Values estimated by a neural network for real and hypothetical materials (not first-principles results):

CsY3Nb2W2O16 (P2/c)
functional: ML-hybrid DFT (HSE06)
atomic volume: 14 A^3/atom

AgCrPo2 (R-3m)
functional: ML-DFT (r2SCAN)
total magnon bandwidth W_mag: 87 meV

SiB2S (I-42d), T = 300 K
functional: ML-DFT (r2SCAN)
κ_L,c: 106 W/m-K

P2OF8 (C2/m)
functional: ML-hybrid DFT (HSE06)
estimated lowest direct energy gap with spin–orbit effects: 8.3 eV

NaBa5Ge5N2 (Pmmn)
functional: ML-DFT (r2SCAN)
atomic volume: 29 A^3/atom

amorphous 96WO3-4ZnO (mol%)
functional: ML-r²SCAN+rVV10
remark: a learned potential made the glass
average bond length d_avg: 1.86 Å

KCdBr3 (C2/m)
functional: ML-r²SCAN+U+rVV10 shifted to the HSE06 gap
estimated onset energy in excess of the band gap E_g: 0.15 eV

BaHf5 (Cmcm)
functional: ML-DFT (r2SCAN)
crystallographic density D_x: 11 g/cc

Sr2SbAs2 (P-6m2)
functional: ML-r²SCAN+rVV10
cohesive energy including spin-orbit coupling: 3.5 eV/atom

PbLaCuSe3 (Cmcm)
functional: ML-DFT (r2SCAN)
electronic band gap at the r2SCAN level without SOC: 1.5 eV

GdWO3 (P21/c), at 300 K
functional: ML-r²SCAN+U
median speed of heat-carrying phonons: 2.4 km/s

ZrTaAsO6 (P42nm)
functional: ML-r²SCAN+U
average phonon frequency: 353 cm^-1